Every entry in this file is a machine-learned estimate of what the listed functional would return, not a calculated or measured result. Some random noise has been added.

Estimated relaxed interfacial work of separation for Au(111)/PdCoO<sub>2</sub>(01-12) with Mg at an areal density of 10.4 nm^-2 between film and substrate (remark: this method has passed no lab check, and failed one on pairs that react) (surrogate r2SCAN+rVV10): about 3.06 J/m2.
Going by surrogate r2SCAN, the separation energy per unit area (after relaxation, impurity kept on the side that minimizes the energy) for Pt(001) on SrF<sub>2</sub>(111) with O impurities at 2.6e14 cm⁻² where the two meet (remark: not checked against measurements) should be 0.2 J/m2.
What does surrogate r2SCAN give for the relaxed work of separation (impurity left on the energetically preferred surface) of Pt(001)/tetragonal zirconia-structured ZrO<sub>2</sub>(001) with B at a dose of 1.4e15 cm^-2 between film and substrate (remark: not checked against measurements)? about 1.5 J/m2.
Estimated work of separation (relaxed, with the impurity staying on whichever surface gives the lower energy) for TiC(001) coated with Ag(001), with a sheet density of 2.7e14 Cr atoms per cm² at the boundary (remark: this method has passed no lab check, and failed one on pairs that react) (surrogate r2SCAN+rVV10): 1.5 J/m2.
If surrogate r2SCAN is used for the Pb(111)/Ta-ended Ta<sub>2</sub>AlC(0001) interface with 8.2 atoms/nm² of S (remark: not checked against measurements), the resulting relaxed separation energy per unit area is 0.1 J/m2.
Estimated relaxed adhesion energy (work per area to split the interface, minimized over which surface keeps the impurity) for the TiN(001)/Pd<sub>2</sub>Si(11-21) interface after the addition of 5.6 S atoms per square nanometre (remark: this method has passed no lab check, and failed one on pairs that react) (surrogate r2SCAN+rVV10): 1.4 J/m2.
